Estimates for ideal, clean interfaces

C2/m ZnV2O6(10-1) covered by P3121 Se(10-10) by ML-r2SCAN+rVV10 → work of separation W_sep 0.25 J m-2
P3221 SiO2(10-11) covered by Pm-3m CoAl(110) by ML-r2SCAN+rVV10 (remark: this method failed a lab check: work of separation) → work of separation W_sep 2.33 J m-2
P-62m Pd2Ge(10-10) covered by P63/mmc PtSb(10-11) by ML-r2SCAN+rVV10 → work of separation W_sep 2.5 J m-2
Pm-3m ScPd3(111) covered by P63/mmc TaS2(0001) by ML-r2SCAN+rVV10 → work of separation W_sep 2.12 J m-2
P63/mmc Ti(0001) covered by P6/mmm ThNi2(0001) by ML-r2SCAN+rVV10 → work of separation W_sep 4.78 J m-2
I4/mmm Y2BiO2(001) on Fm-3m LaMg3(100) by ML-r2SCAN+rVV10 → work of separation W_sep 2.24 J m-2
R-3m RbDyO2(10-14) covered by P63/mmc Cr2AlC(0001) by ML-r2SCAN+rVV10 (remark: this method failed a lab check: work of separation) → work of separation W_sep 1.62 J m-2
I-42d CaGeN2(001) covered by P4mm BaTiO3(100) by ML-r2SCAN+rVV10 → work of separation W_sep 2.19 J m-2
Fm-3m Ir2P(100) covered by I4/mmm NbGa3(001) by ML-r2SCAN+rVV10 → work of separation W_sep 5.93 J m-2
Ibam V6Si5(110) covered by P63/mmc Co(10-11) by ML-r2SCAN+rVV10 → work of separation W_sep 4.68 J m-2
P63/mmc Ti(0001) covered by P63/mmc Pt2Si3(0001) by ML-r2SCAN+rVV10 → work of separation W_sep 4.36 J m-2
R-3m PdCoO2(01-15) covered by P63/mmc Er(10-10) by ML-r2SCAN+rVV10 → work of separation W_sep 4.84 J m-2
Fm-3m HoTe(100) covered by R-3m Sb(0001) by ML-r2SCAN+rVV10 → work of separation W_sep 0.63 J m-2
R-3m Sr2NI(10-14) covered by P63mc PbI2(0001) by ML-r2SCAN+rVV10 → work of separation W_sep 0.29 J m-2
I-42m Cu2CdSiTe4(001) covered by P-3m1 SrMg2As2(10-11) by ML-r2SCAN+rVV10 → work of separation W_sep 0.66 J m-2
P-3m1 Ni2In3(0001) covered by P-3m1 PtSe2(0001) by ML-r2SCAN+rVV10 → work of separation W_sep 0.76 J m-2
Imma Zn2SnO4(001) [spinel (100)] covered by Pnma NiSi(111) by ML-r2SCAN+rVV10 (remark: this method failed a lab check: work of separation) → work of separation W_sep 1.98 J m-2
P-4m2 HgCdTe2(100) [zincblende (110)] covered by R-3m Bi(01-12) by ML-r2SCAN+rVV10 (remark: this method failed a lab check: work of separation) → work of separation W_sep 0.39 J m-2
Pm-3m ScPt3(110) on P63/mmc Mg(10-11) by ML-r2SCAN+rVV10 → work of separation W_sep 3.9 J m-2
Pnma CaSnO3(010) on F-43m AlP(110) by ML-r2SCAN+rVV10 → work of separation W_sep 2.02 J m-2
I4/mcm Mo5Si3(101) covered by P4/mmm NbRu(110) by ML-r2SCAN+rVV10 → work of separation W_sep 4.73 J m-2
P-6m2 LiPd(0001) on Pnnm CrB4(001) by ML-r2SCAN+rVV10 → work of separation W_sep 3.43 J m-2
Fd-3m Si(110) covered by Fm-3m SnTe(110) by ML-r2SCAN+rVV10 → work of separation W_sep 1.11 J m-2
R-3m TlErS2(0001) covered by P63/m Si3N4(0001) by ML-r2SCAN+rVV10 → work of separation W_sep 0.64 J m-2